Estimated by a model fitted to DFT

orthorhombic HfSi2(010)/orthorhombic Sr2Si(001) stack
functional: ML-estimated r2SCAN+rVV10
remark: this method failed a lab check: work of separation
interface separation energy: 1.6 J/m2

hexagonal Tb(10-11)/cubic Cr(100) stack
functional: ML-estimated r2SCAN+rVV10
interface separation energy: 2.7 J/m2

cubic LaZn(110)/rhombohedral NaN3(01-12) stack
functional: ML-estimated r2SCAN+rVV10
remark: this method failed a lab check: work of separation
interface separation energy: 0.8 J/m2

cubic Co2FeAl(110)/cubic NaCl(110) stack
functional: ML-estimated r2SCAN+rVV10
remark: this method failed a lab check: work of separation
interface separation energy: 0.6 J/m2

cubic YPt3(100)/cubic ZnGa2O4(110) stack
functional: ML-estimated r2SCAN+rVV10
remark: this method failed a lab check: work of separation
interface separation energy: 1.8 J/m2

cubic Fe3Al(110)/orthorhombic TaNi3(010) stack
functional: ML-estimated r2SCAN+rVV10
interface separation energy: 4.4 J/m2

cubic K2SnCl6(100)/tetragonal AcOCl(001) stack
functional: ML-estimated r2SCAN+rVV10
interface separation energy: 0.3 J/m2

Im-3m Cr(110) on I-42d CuInSe2(101)
functional: ML-estimated r2SCAN+rVV10
remark: this method failed a lab check: work of separation
interface separation energy: 2.3 J/m2

monoclinic Ba3P14(010)/cubic MgSe2(100) stack
functional: ML-estimated r2SCAN+rVV10
interface separation energy: 0.4 J/m2

rhombohedral Ni3Se2(10-11)/monoclinic NdSe2(100) stack
functional: ML-estimated r2SCAN+rVV10
remark: this method failed a lab check: work of separation
interface separation energy: 1.1 J/m2

hexagonal ZnS(10-10) [4H polytype]/monoclinic SrNb2O6(011) stack
functional: ML-estimated r2SCAN+rVV10
interface separation energy: 0.8 J/m2

cubic NdTe(100)/orthorhombic CuTe(001) stack
functional: ML-estimated r2SCAN+rVV10
interface separation energy: 0.8 J/m2